Machine-learning estimates, not calculations

crystal	system	method	remark	result
zincite (ZnO)	Na at a Zn site paired with substitutional Na on the Zn sublattice	ML-estimated HSE06	shallow levels aren't counted	-1/-2 level, VBM-referenced 0.49 eV
silicon	C_i-Si_i complex	surrogate HSE06	-	neutral-state association energy 3.27 eV